Machine-learning estimates, not calculations

crystal & system & theory & binding energy (positive if they attract) (C_O(0) + Li_i(+1) → C_O–Li_i(+1)) [eV] \\
\hline
ferroelectric orthorhombic HfO2 & C substituting for O and one Li atom in an interstitial position on neighbouring sites & estimated HSE06 & 0.5 \\